Surrogate-model predictions

Formula  Functional  Remark  Work of separation W_sep [J m⁻²]
film of hexagonal Ti (0001) on tetragonal InGaSb2 (100) [zincblende (110)]  ML-estimated r2SCAN+rVV10  this method failed a lab check: work of separation  2.4
film of rhombohedral Sb (0001) on tetragonal Ba2PbO4 (001)  ML-estimated r2SCAN+rVV10  this method failed a lab check: work of separation  0.5
P63/mmc Dy(0001) on P212121 BeO2H2(101)  ML-estimated r2SCAN+rVV10  this method failed a lab check: work of separation  1.2
I4/m Hf5Te4(110) on Fm-3m PrH2(110)  ML-estimated r2SCAN+rVV10  -  1.1
film of cubic Pb (100) on rhombohedral RbLuO2 (0001)  ML-estimated r2SCAN+rVV10  this method failed a lab check: work of separation  0.4
film of cubic VIr3 (100) on tetragonal CuAlS2 (110)  ML-estimated r2SCAN+rVV10  this method failed a lab check: work of separation  2.5
Cmcm ZrSi2(010) on P63/mmc Ru(0001)  ML-estimated r2SCAN+rVV10  -  5.2
film of hexagonal AuSn (0001) on cubic TiRe (110)  ML-estimated r2SCAN+rVV10  -  3.4
film of tetragonal NbP (001) on tetragonal V5Si3 (100)  ML-estimated r2SCAN+rVV10  -  5.9
film of cubic Al (100) on tetragonal AgTaF6 (001)  ML-estimated r2SCAN+rVV10  this method failed a lab check: work of separation  0.9
film of hexagonal TaS2 (0001) on cubic Fe (110)  ML-estimated r2SCAN+rVV10  -  2.1
Ta2O5 (100) (B-type pentoxide structure)/Y (0001) interface  ML-estimated r2SCAN+rVV10  this method failed a lab check: a work of adhesion's change between two substrates  2.4
film of orthorhombic Ru5Si3 (010) on cubic NdZn (100)  ML-estimated r2SCAN+rVV10  -  3.7
film of cubic LaMg3 (100) on cubic LuRh2 (110)  ML-estimated r2SCAN+rVV10  -  3.3
film of tetragonal Pd4Se (100) on orthorhombic SrRuO3 (100)  ML-estimated r2SCAN+rVV10  -  2.1
PbWO4 (001) (scheelite structure)/Na (110) interface  ML-estimated r2SCAN+rVV10  this method failed a lab check: a work of adhesion's change between two substrates  0.8
film of rhombohedral PtTe (0001) on orthorhombic SrCaGe (001)  ML-estimated r2SCAN+rVV10  this method failed a lab check: work of separation  1
film of tetragonal CuInS2 (101) on tetragonal CuGaS2 (103)  ML-estimated r2SCAN+rVV10  -  1.1
film of rhombohedral PdCoO2 (01-12) on orthorhombic Ni3B (010)  ML-estimated r2SCAN+rVV10  -  3
Fm-3m Cu(100) on F-43m YNiBi(100)  ML-estimated r2SCAN+rVV10  this method failed a lab check: work of separation  2.2
film of cubic ZrMo2 (100) on orthorhombic BaI2 (100)  ML-estimated r2SCAN+rVV10  this method failed a lab check: work of separation  1
film of cubic LiGa (111) on cubic AuZn (100)  ML-estimated r2SCAN+rVV10  -  1.8
film of cubic MgCu2 (111) on rhombohedral Ca2PI (0001)  ML-estimated r2SCAN+rVV10  this method failed a lab check: work of separation  0.4
film of tetragonal W5Si3 (100) on cubic V3Sb (100)  ML-estimated r2SCAN+rVV10  -  3.7